This document contains no calculations or measurements, only machine-learned estimates of what each named method would give. Some random noise has been added.

Estimated HSE06 puts the E<sub>bind</sub> for neutral pair from neutral constituents (> 0 is attractive) for a defect pair of a vanadium substitutional and the titanium interstitial in germanium at 2.1 eV.
Estimated HSE06 puts the interstitial detachment energy (cost of moving the added interstitial far from the cluster, all species neutral) for the complex formed when a single Nb interstitial joins the Sn3V complex in Si (elemental silicon) at 1.96 eV.
As for Pd(001)/lithiophosphate-structured Li3PO4(010) with Mn impurities at 1.1e15 cm⁻² between film and substrate (remark: this method failed a lab check: a work of adhesion's change between two substrates), the work of separation (relaxed, with the impurity staying on whichever surface gives the lower energy) with estimated r2SCAN+rVV10 comes out at 1.34 J/m^2.
With the estimated HSE06 functional, the pair binding energy (neutral defects, positive if bound) for Ru_Si–Fe_Si in silicon-I works out to about 1.21 eV.
With exchange and correlation described by estimated HSE06, the E_bind (energy released on pairing) for neutral pair from neutral constituents for Naᵢ–Cu_Ge in zinc-blende SiGe (ordered arrangement of the alloy atoms) is 1.6 eV.
Estimated r²SCAN predicts the relaxed work of separation (cost per unit area of detaching the film, with the impurity on the more favourable face) for an overlayer of Au(001) on X2 oxyorthosilicate-structured Y2SiO5(-111) with B at an areal density of 6.6 nm^-2 at the buried interface (remark: not checked against measurements) to be 0.7 J/m^2.
For the Tl (hcp)/SiGe(110) heterointerface hosting an interstitial Cr atom (remark: an idealized interface), estimated r²SCAN gives the interface segregation energy (referenced to the dopant inside the semiconductor, negative if the best interface site attracts it) as about -0.79 eV.
Note that the estimated HSE06 pairing energy for neutral defects (positive means attraction) for a nearest-neighbor B_Ge–Pt_i pair in α-Ge is about 0.49 eV.
With estimated HSE06, the incremental interstitial binding energy for interstitial Hf trapped by a cluster of three N substituted next to a vacancy in Si-I (remark: all defects neutral) is about 2.40 eV.
As for a phosphorus–copper defect pair (P(O)–Cu(i)) in bixbyite indium oxide, the binding energy of the complex for neutral defects (> 0 is attractive) with estimated HSE06 comes out at about 1.4 eV.
In the case of a pair made of Mo incorporated on the Zn sublattice and Cd incorporated on the Zn sublattice in zinc-blende ZnTe, the binding energy for neutral pair from neutral constituents (energy cost of separating the pair) from estimated HSE06 is 0.9 eV.
Note that the estimated r²SCAN dopant segregation energy (positive if the dopant prefers the semiconductor interior to every interface site) for the Mg/Si(111) heterointerface hosting a single B atom replacing Si (remark: an idealized interface) is about -0.3 eV.
We consider Pd(001) on tugarinovite-structured MoO2(100) with P at a coverage of 1.10 ML trapped beneath the film (remark: this method has passed no lab check, and failed one on pairs that react), for which the estimated r2SCAN+rVV10 work of separation after relaxation is 0.97 J/m^2.
At the estimated r2SCAN+rVV10 level, the work of adhesion (energy per area to part the interface into relaxed surfaces, leaving the impurity where the energy is lower) for an interface holding O at a dose of 8.8e14 cm^-2 between TiAl(101) and anti-rutile-structured Ti2N(101) (remark: this method has passed no lab check, and failed one on pairs that react) is about 2.7 J/m^2.
Note on Al occupying one Si site at the Ta3Sn (relaxed from COD 4123983)/Si(110) interface (remark: an idealized interface): solute segregation energy (energy with the dopant at its preferred interface site less that with it in the semiconductor) with estimated r²SCAN is about -1.83 eV.
Estimated binding energy of the complex (positive = bound) for neutral defects for the Cl(As)–Hfᵢ center in aluminum arsenide (AlAs) (estimated HSE06): 0.2 eV.
